Within ML-DFT-PBEsol, Mg3Rh2Pd (space group Cmmm) is found to have an electron-phonon resistivity at 300 K of 4.26 μΩ-cm.